Values estimated by a neural network for real and hypothetical materials.

| Compound | Space group | Functional | Remark | Result |
|---|---|---|---|---|
| cubic SnCo2Pd | No. 225 | ML-r2SCAN | probably metallic, and in good metals electrons carry most of the heat | minimal lattice thermal conductivity (k_min) 0.9 W/m-K |
| orthorhombic W4Ti3B8 | No. 71 | ML-r2SCAN | - | plasma frequency along the direction where it is highest 4.6 eV |
| triclinic MoLaCa2O6 | No. 2 | ML-r2SCAN+U | - | predicted a_V (lowest direct gap) 0.9 eV |
| rhombohedral Bi2MgTiO6 (bismuth magnesium titanate) | No. 146 | ML-r2SCAN | - | max. thickness-mode k² 40.6 % |
| hexagonal Bi2Mg6Ca3Sb18P4 | No. 189 | ML-r2SCAN with spin–orbit coupling | - | conduction-band spin splitting Δ_c 0 meV |
| a-LuGeSiSe (atomic ratio Lu:Ge:Si:Se = 15:20:37:28) | - | ML-r2SCAN+rVV10 | a learned potential made the glass | average bond distance 2.49 angstrom |
| tetragonal SnBaTe2 | No. 129 | ML-r2SCAN+rVV10 | - | sound velocity v_T (shear mode) 1.7 km s⁻¹ |
| AlZn | P-1 | ML-r2SCAN | - | imaginary part of the interband dielectric function at 1 eV 45 |
| ZrInBe | P-3m1 | ML-r2SCAN | - | total DOS at the Fermi energy 0.38 per eV per atom |
| triclinic C18H12FNO3 | No. 2 | ML-r2SCAN+rVV10 shifted to the HSE06 gap | - | direct optical absorption onset E_onset at 10 μm⁻¹ 3.4 eV |
| orthorhombic Zn2In4Bi3Sb4Pb | No. 25 | ML-r2SCAN+rVV10 | - | square root of the mean-square Fermi velocity 6.6 ×10⁵ m/s |
| SrAs2O6 | P-31m | ML-r2SCAN | - | electron polaron binding energy 137 meV |